Surrogate-model predictions

{"compound": "Pnma CoB(210) on P63/mmc Ta2GaC(0001)", "method": "ML-estimated r²SCAN+rVV10", "work of interfacial separation [J m⁻²]": 5.5}
{"compound": "AlTi4N3(0001)/Rb2Se(110) stack", "method": "ML-estimated r²SCAN+rVV10", "remark": "this method failed a lab check: work of separation", "work of interfacial separation [J m⁻²]": 1}
{"compound": "Sb(0001) on ZnF2(110) (rutile structure)", "method": "ML-estimated r²SCAN+rVV10", "remark": "this method failed a lab check: a work of adhesion's change between two substrates", "work of separation (WoS) [J m⁻²]": 0.3}
{"compound": "Co2MnSi(110)/Mg2Ge(111) stack", "method": "ML-estimated r²SCAN+rVV10", "remark": "this method failed a lab check: work of separation", "work of interfacial separation [J m⁻²]": 1.6}
{"compound": "K(110) on BeO(11−20) (wurtzite structure)", "method": "ML-estimated r²SCAN+rVV10", "remark": "this method failed a lab check: a work of adhesion's change between two substrates", "work of separation (WoS) [J m⁻²]": 0.4}
{"compound": "Si-terminated W5Si3(110)/Cd(0001) interface", "method": "ML-estimated r²SCAN+rVV10", "remark": "this method has passed no lab check, and failed one on pairs that react", "work of separation (WoS) [J m⁻²]": 1.4}
{"compound": "DyH2(111)/Zr2Ni(101) stack", "method": "ML-estimated r²SCAN+rVV10", "work of interfacial separation [J m⁻²]": 2.1}
{"compound": "TaB2(10-11)/LuIr2(111) stack", "method": "ML-estimated r²SCAN+rVV10", "work of interfacial separation [J m⁻²]": 3.8}
{"compound": "Pnma NiGe(101) on I-42d CuInS2(101)", "method": "ML-estimated r²SCAN+rVV10", "remark": "this method failed a lab check: work of separation", "work of interfacial separation [J m⁻²]": 1.4}
{"compound": "F-43m AlSb(110) on R-3m KErTe2(10-14)", "method": "ML-estimated r²SCAN+rVV10", "work of interfacial separation [J m⁻²]": 0.6}
{"compound": "P63/mmc Re(10-11) on Fm-3m SrCl2(110)", "method": "ML-estimated r²SCAN+rVV10", "remark": "this method failed a lab check: work of separation", "work of interfacial separation [J m⁻²]": 0.8}
{"compound": "Fddd TiSi2(001) on P6/mmm TaB2(0001)", "method": "ML-estimated r²SCAN+rVV10", "work of interfacial separation [J m⁻²]": 4.8}
{"compound": "TiAl-terminated Ti3AlC(111)/Ir(001) interface", "method": "ML-estimated r²SCAN+rVV10", "remark": "this method has passed no lab check, and failed one on pairs that react", "work of separation (WoS) [J m⁻²]": 6.4}
{"compound": "ThP(100)/Mo(110) stack", "method": "ML-estimated r²SCAN+rVV10", "work of interfacial separation [J m⁻²]": 2.9}
{"compound": "P63/mmc RhTe(10-10) on I-42m Cu2ZnGeSe4(101)", "method": "ML-estimated r²SCAN+rVV10", "remark": "this method failed a lab check: work of separation", "work of interfacial separation [J m⁻²]": 0.7}
{"compound": "cubic La(111)/VP(10-10) stack", "method": "ML-estimated r²SCAN+rVV10", "work of interfacial separation [J m⁻²]": 2.8}